| Crystal | Symmetry | Theory | Minimum Drude plasma frequency over polarization directions [eV] |
|---|---|---|---|
| Mg2TiSn | P-6m2 | ML-DFT (r2SCAN) | 1.9 |